Read every value below as a machine-learned estimate of what the stated method would give, not as a calculation or measurement. Some random noise has been added.

Density functional theory with estimated r2SCAN+rVV10 puts the interfacial work of separation for a film of Cu(111) on N-ended tungsten carbide-type TaN(10-12) with N at 3.9 atoms per nm² at the interface (remark: this method has passed no lab check, and failed one on pairs that react) at 1.5 J/m².
Entry for the 1NN complex of a single H atom replacing O with an extra Fe atom between lattice sites in ZrO2 (P21/c): estimated HSE06 association energy (energy released on pairing, with all species neutral) = 2.9 eV.
The defect-defect binding energy obtained with estimated HSE06 for wurtzite BeO with H substituting for O sitting right next to an interstitial S atom (remark: all defects neutral) is about 5.3 eV.
The estimated HSE06 data give the pair dissociation energy (energy needed to split the neutral pair into isolated neutral defects) for a single Al atom replacing Ge adjacent to the S interstitial in germanium as 0.3 eV.
Entry for the defect in silicon made by adding an extra vanadium atom between lattice sites to a vacant site bordered by two Ge in substitutional positions (remark: all defects neutral): estimated HSE06 interstitial trapping energy = about 3.05 eV.
The estimated HSE06 data give the pair binding energy for a substitutional Ba atom paired with Si substituting for Ge at nearest-neighbour distance in germanium (remark: all defects neutral) as about 0.4 eV.
As for Bi on a host lattice site at the junction of RhGa and SiGe(110) (remark: an idealized interface), the best-site segregation energy with estimated r2SCAN comes out at -1.29 eV.
The estimated HSE06 functional places the neutral binding energy (referenced to the two isolated neutral defects, positive if pairing is favoured) for SiGe, ordered as zinc blende (the real alloy is random) with substitutional Sb on the Si site sitting right next to the N_Ge substitutional defect at 1.81 eV.
The predicted segregation energy (final minus initial energy as the dopant leaves the semiconductor interior for the best interface site) for an interstitial Cr atom at the interface between VGe2 (CrSi2 type) and Si(111) (remark: an idealized interface), using estimated r2SCAN, is -2.47 eV.
Density functional theory with estimated r2SCAN+rVV10 puts the relaxed work of adhesion for the Pt(001)-on-Pd-ended delafossite-type PdCoO2(0001) interface carrying 12.2 atoms/nm² of O (remark: this method has passed no lab check, and failed one on pairs that react) at about 3.4 J/m2.
For interstitial H paired with C at a site normally held by Si at nearest-neighbour distance in Si2N2O, we find the estimated HSE06 binding energy (cost of moving the two defects far apart, all species neutral) to be about 2.83 eV.
Here the interfacial work of separation for a layer of Pd(111) on a substrate of olivine-type BeAl2O4(100) with a sheet density of 1.1e15 S atoms per cm² sandwiched between them (remark: this method failed a lab check: a work of adhesion's change between two substrates) is given by estimated r2SCAN+rVV10 as 0.8 J/m2.
Next is interstitial Al at the Si(110) face beneath a layer of RuO2 (remark: an idealized interface), where estimated r2SCAN puts the segregation energy at about -2.7 eV.
Result for an extra Cu atom between lattice sites placed at the Na-on-Ge(110) interface (remark: an idealized interface), estimated r2SCAN level, segregation energy per atom (most stable interface position minus a position inside the semiconductor): -0.95 eV.
The predicted solute segregation energy (energy with the dopant at its preferred interface site less that with it in the semiconductor) for the Fe_i defect at the buried interface of ZrNi2Ga-covered SiGe(001) (remark: an idealized interface), using estimated r2SCAN, is -3.16 eV.
For a substitutional Zn atom immediately neighbouring one Sn atom in place of a host Ge atom in Ge (Fd-3m) (remark: all defects neutral), the estimated HSE06 defect-defect binding energy is 0.3 eV.
